Properties predicted by machine learning for materials that may not exist (not calculations).

compound	space group	theory	remark	result
BaGe₈O₁₄	P3₁12, trigonal	ML-r²SCAN	without LO-TO splitting	top zone-centre optical mode 866 cm⁻¹
MnGa2Ge	P42/mnm	ML-r²SCAN	-	modulus of rigidity 59 GPa